A fitted model's guesses for materials that may not exist (not first-principles results).

crystal; symmetry; case; functional; remark; result
Ba3Al2N4; C2/c; V(Ba), optimal growth conditions for forming the defect; ML-r2SCAN with HSE06 band edges; further charges may be stable; formation energy with Fermi level at valence band top (charge +2) 2.47 eV
BaFe(PO4)F2(010); P2_1/c; -; ML-r2SCAN+U; -; filled surface states above valence top 0.255 eV
TiIn4Ga2O10; C2/c; -; ML-r²SCAN; -; isochoric specific heat at 298 K 0.414 J/(g K)
Zr2CoRh; P2_1/m; -; ML-r²SCAN; -; Debye temperature 307 K
Sr3Hf4Ge3O14; Imm2; -; ML-HSE; -; predicted least direct gap with spin-orbit coupling 3.50 eV
Pd2Ag3Au4; C2/m; -; ML-r²SCAN; -; reflectance (450 nm) 51.3 %
Hf4Mg3Al4Rh; Imma; -; ML-r²SCAN; -; absorption of a small sphere in water (400 to 700 nm) 15.6 μm²/μm³
Ba25Cu4Ag4Rh9; P-31c; -; ML-r²SCAN; -; resistivity times mean free path 55.3 ×10⁻¹⁶ Ω m²
RbAgGeO3; Pna2_1; -; ML-r²SCAN; -; electron mass (along c) 0.48 m_e
AgCa2F5; Cmcm; -; ML-r2SCAN shifted to the HSE06 gap; -; efficiency of an ideal solar cell 0.5 μm thick by direct absorption 0.0 %
C11H12ClNO4; P-1; -; ML-r2SCAN+rVV10; -; distance to the next conduction band 0.10 eV
MnGa2TeO3; P1; -; ML-r2SCAN shifted to the HSE06 gap; -; birefringence at 589 nm 0.28